Estimates for ideal, clean interfaces

Compound & Theory & Remark & Work of separation (WoS) [J m-2] \\
\hline
Cu3Au(100)/NiSi(011) junction & estimated r2SCAN+rVV10 & - & 3.36 \\
AlN(10-10)/CaCrO4(110) junction & estimated r2SCAN+rVV10 & - & 1.23 \\
PaAs2(001)/Sr3As4(110) junction & estimated r2SCAN+rVV10 & this method failed a lab check: work of separation & 0.78 \\
CuAl2(110)/LaGa2(0001) junction & estimated r2SCAN+rVV10 & - & 2.27 \\
P6/mmm YGa2(11-20) on P6/mmm SrPd5(10-10) & estimated r2SCAN+rVV10 & - & 3.91 \\
Pt3Si(10-1)/RhTe(10-10) junction & estimated r2SCAN+rVV10 & - & 1.87 \\
NbRuSb(100)/ScPtSb(100) junction & estimated r2SCAN+rVV10 & - & 3.67 \\
Be(10-10)/CoSn(0001) junction & estimated r2SCAN+rVV10 & - & 4.23 \\